# Values estimated by a neural network for materials that may not exist

| formula | symmetry | case | theory | remark | transition level above valence band (+1/0) [eV] |
|---|---|---|---|---|---|
| CaGe₄O₉ | No. 5 | antisite Ge on the Ca sublattice | ML-r2SCAN with HSE06 band edges | further charges may be stable | 1.90 |
| Rb₃GdSc₂O₆ | No. 122 | vacant Gd site | ML-HSE06 | further charges may be stable | 0.96 |
| Lu₂TeO₆ | No. 19 | Cl at the O position | ML-r2SCAN with HSE06 band edges | further charges may be stable | 3.73 |
| Sr₂MgTeO₆ | No. 12 | C at the O position | ML-r2SCAN with HSE06 band edges | further charges may be stable | 3.05 |
| GaN | F-43m | Ti on Ga's site | ML-r2SCAN with HSE06 band edges | further charges may be stable | 2.84 |
| HgCdO₂ | No. 166 | La at the Hg position | ML-HSE06 | further charges may be stable | 1.67 |
| AgMg₃GaS₅ | No. 1 | Sr at the Ag position | ML-HSE06 | further charges may be stable | 3.29 |
| NASICON-type RbSn₂(PO₄)₃ | - | N at the O position | ML-r2SCAN with HSE06 band edges | further charges may be stable | 1.38 |
| Ba₂SrAs₄ | No. 43 | Te at the As position | ML-HSE06 | further charges may be stable | 0.60 |
| MgSiAsP | No. 24 | vacant P site | ML-HSE06 | further charges may be stable | 0.97 |
| chalcopyrite CuAlTe₂ | - | Ti at the Al position | ML-DD-RSH-CAM | further charges may be stable | 0.06 |
| PtSnSe | No. 29 | I at the Se position | ML-r2SCAN with HSE06 band edges | further charges may be stable | 0.62 |
| InGeSe | No. 166 | F at the Se position | ML-DD-RSH-CAM | further charges may be stable | 0.82 |
| PtO₂ | No. 58 | N at the O position | ML-r2SCAN with HSE06 band edges | further charges may be stable | 0.32 |
| CsCr5S8 | C2/m | Cr vacancy | ML-HSE06 | further charges may be stable | 0.31 |
| SbAsO₃ | No. 14 | vanadium at the As position | ML-HSE06 | further charges may be stable | 1.80 |
| GaAl₂As₃ | No. 9 | Al self-interstitial | ML-r2SCAN with HSE06 band edges | further charges may be stable | 2.03 |
| BiAl3N4 | P3 | interstitial Al | ML-r2SCAN with HSE06 band edges | further charges may be stable | 1.98 |
| BaSn₂O₃ | No. 15 | Sb at the Sn position | ML-DD-RSH-CAM | further charges may be stable | 1.59 |
| LiHfAl₃GeSe₉ | No. 2 | antisite Se on the Al sublattice | ML-r2SCAN+rVV10 with HSE06 band edges | further charges may be stable | 0.74 |
| MgBeSe₂ | No. 122 | Si at the Mg position | ML-DD-RSH-CAM | further charges may be stable | 2.41 |
| CdGaAsS | No. 31 | As self-interstitial | ML-HSE06 | further charges may be stable | 0.84 |
| In3AlO6 | R-3 | Sn on In's site | ML-HSE06 | further charges may be stable | 3.34 |
| MgBe₈Zn₇S₁₆ | No. 83 | antisite Zn on the S sublattice | ML-r2SCAN with HSE06 band edges | further charges may be stable | 2.37 |